These calculated values have been blurred a little, so none is exact

Compound & Space group & Case & Method & Remark & Result \\
\hline
monoclinic HfO2 & - & Mg_Hf-Sc_Hf pair & approximate HSE06 & the host may rearrange around Mg_Hf(+1) & stabilization energy of the pair in Mg_Hf(+1) + Sc_Hf(-1) → Mg_Hf–Sc_Hf(0) 0.45 eV \\
monoclinic Ga2O3 & - & Hf_Ga-Zn_Ga pair & approximate HSE06 & - & binding energy (positive if they attract) (Hf_Ga(+1) + Zn_Ga(-1) → Hf_Ga–Zn_Ga(0)) 0.46 eV \\
zinc-blende CdTe & - & As in place of one Te atom next to a V_Cd vacancy & approximate HSE06 & the host may rearrange around As_Te–v_Cd(-1); As_Te–v_Cd can rearrange into a lower defect & binding energy when E_F lies at mid-gap -0.02 eV \\
hexagonal GaN & - & nearest-neighbor pair of silicon substituting for gallium and a Mg_Ga substitution & approximate HSE06 & - & binding energy (positive if they attract) (between neutral defects) 3.55 eV \\
wurtzite AlN & P63mc & nearest-neighbour pair of the B-on-Al substitution and the Mg-on-Al substitution & approximate HSE06 & - & energy released by the reaction B_Al(0) + Mg_Al(-1) → B_Al–Mg_Al(-1) 0.1 eV \\